Surrogate-model predictions

## monoclinic HfO2 (P21/c), Sc on Hf's site next to interstitial Cr
ML-predicted HSE06 results
complex binding energy with E_F at the host's own trapped hole's level: 0.83 eV

## c-In2O3, nearest-neighbor pair of Si replacing an In atom and As replacing an In atom
ML-HSE06 results
complex binding energy for total charge +1: 0.64 eV

## monoclinic ZrO2, nearest-neighbour configuration of Ba occupying one Zr site and one Si atom in place of a host Zr atom
ML-predicted HSE06 results
energy released by the reaction Ba_Zr(-2) + Si_Zr(0) → Ba_Zr–Si_Zr(-2): 1.19 eV

## 4H-SiC, P occupying one Si site and a vacancy on the C sublattice side by side
ML-predicted HSE06 results
binding energy associated with P_Si(+1) + v_C(-1) → P_Si–v_C(0): 1.98 eV

## wurtzite AlN, Ca in place of one Al atom paired with a K_i interstitial
surrogate HSE06 results
association energy for Ca_Al(-1) + K_i(+1) → Ca_Al–K_i(0): 0.79 eV

## diamond cubic Si (Fd-3m), nearest-neighbour pair of the Bi_Si substitutional defect and Ti on the Si sublattice
estimated HSE06 results
complex binding energy for total charge +1: 0.21 eV

## wurtzite ZnO, P on the Zn sublattice paired with substitutional Cl on the O site at nearest-neighbour distance
ML-predicted HSE06 results
binding energy (attraction positive) for Cl_O(+1) + P_Zn(+3) → Cl_O–P_Zn(+4): -1.72 eV

## wurtzite GaN, Hf atom occupying a Ga site paired with S replacing a N atom
estimated HSE06 results
binding energy for all-neutral constituents: -0.75 eV

## α-quartz SiO2, nearest-neighbor pair of substitutional phosphorus on the silicon sublattice and substitutional germanium on the silicon sublattice
ML-predicted HSE06 results
binding energy (positive if they attract) (Ge_Si(0) + P_Si(+1) → Ge_Si–P_Si(+1)): 0.09 eV

## α-Al2O3, La_Al substitution paired with a Fe atom at an interstitial site
estimated HSE06 results
fixed-charge binding energy for La_Al(0) + Fe_i(0) + 2 e⁻ → La_Al–Fe_i(-2): 0.51 eV

## Hf0.5Zr0.5O2 in hafnia's polar orthorhombic form, with Hf and Zr in alternate (001) planes, Lu_Zr-Na_i pair
ML-predicted HSE06 results
binding energy when E_F lies at the host's own trapped hole's level: 0.01 eV